ML-r2SCAN+U predicts that CaYP7O20 [Cc] has a formation energy from the elements of -2.66 eV per atom.
ML-r2SCAN+rVV10 predicts that RbCu2VS4 [Ama2] has a formation energy from the elements of -0.96 eV per atom.
ML-r2SCAN meta-GGA gives the (100) face of CuGa2O4 [Fd-3m] a r²SCAN ΔE_ads(H) of -1.49 eV.
ML-r2SCAN+rVV10 gives 1L WSSe (S side down) on a TiTe2 electrode an unrelaxed work of separation W_sep of 0.27 J m-2.
ML-HSE06 hybrid DFT predicts that Ru2Ge2O7 [C2/c] (remark: without LO-TO splitting) has a highest Γ-point phonon frequency of 905 cm-1.
ML-GW (G₀W₀@r2SCAN) gives Ca2SnO4 [I4/mmm] an estimated band gap of 5.15 eV.
ML-r2SCAN+rVV10 gives amorphous silver-silicon (30 at.% Ag and 70 at.% Si) (remark: a learned potential made the glass) a density of 5.30 g cm⁻³.
ML-r2SCAN+rVV10 with HSE06 band edges gives the CaSc2O4(100)/SrTiO3(110) heterojunction, fit 2 a valence band discontinuity ΔEv (positive if higher in CaSc2O4) of 0.47 eV.